Estimates from a network trained on simulations for real and hypothetical materials (not simulated directly).

Crystal, Space group, Theory, Remark, Result
amorphous Al28.4Ta9O57.6N5, -, ML-r2SCAN with HSE06's shift, a learned potential made the glass; this method failed a lab check, predicted optical band gap (Tauc) 4.6 eV
Al2GeV, #12, ML-r2SCAN, -, E_form -0.2 eV/atom